Within ML-r²SCAN, Rh₄CoZn₃V₄Sr₃ (space group I4/mmm) is found to have a modulus of rigidity of 31.6 GPa.

Within ML-r²SCAN, glassy Hf-Si-Ba-Al-O (cation ratio Hf:Si:Ba:Al = 54:31:10:5) (remark: a learned potential made the glass) is found to have a static dielectric constant of 11.9.

Be₅Si₂N₆ (space group C222) was studied in ML-HSE, where its estimated VBM–CBM gap equals 4.88 eV.

Within ML-r2SCAN+rVV10, Hg₄Ge₄Te₅Se (space group Pmn2₁) is found to have a heat of formation of -0.06 eV/atom.